Estimates, from a fitted model

# ML-estimated band gap [eV]
Ge<sub>4</sub>K<sub>2</sub>O<sub>10</sub>Zn is 4.55
Pb2.91Cu0.09WI2O5 is 2.52
Er$_{2}$CBr$_{2}$ is 0.87
Hg<sub>3</sub>N<sub>0.06</sub>As<sub>0.94</sub>S<sub>4</sub>Cl is 2.44
ReBr2 is 2.07
As<sub>2</sub>Cs<sub>2</sub>PdSe<sub>6</sub> is 1.29
BiCuSe<sub>2</sub> is 0.67
Ca<sub>2.94</sub>Zn<sub>0.06</sub>P<sub>2</sub>O<sub>8</sub> is 7.31
SbYCd3Au is 0.45
O<sub>31</sub>P<sub>5</sub>Rb<sub>4</sub>RuW<sub>5</sub> is 2.37
BiCd<sub>2</sub>O<sub>6</sub>P is 3.34
Al<sub>10</sub>B<sub>12</sub>O<sub>41</sub>Sr<sub>8</sub> is 5.94
Bi<sub>3</sub>Cl<sub>2</sub>Gd<sub>2</sub>O<sub>7</sub>Rb is 2.87
Cl<sub>11</sub>N<sub>3</sub>Sb<sub>4</sub> is 3.39
In<sub>0.03</sub>Al<sub>0.97</sub>N is 5.65
Ba<sub>2</sub>Mg<sub>0.8</sub>Cr<sub>0.2</sub>MoO<sub>6</sub> is 2.06
W<sub>0.15</sub>Mo<sub>0.85</sub>O<sub>2</sub> is 1.02
O<sub>12</sub>Tl<sub>6</sub>W is 2.24
CrO<sub>6</sub>Tb<sub>3</sub> is 3.05
S<sub>3</sub>SiZr is 1.78
K3.8Cs0.2GeSe4 is 2.41
BaAs2SeO8 is 4.52
Gd<sub>4</sub>InS<sub>9</sub>Sb is 2.11
CrRu3O9 is 0.16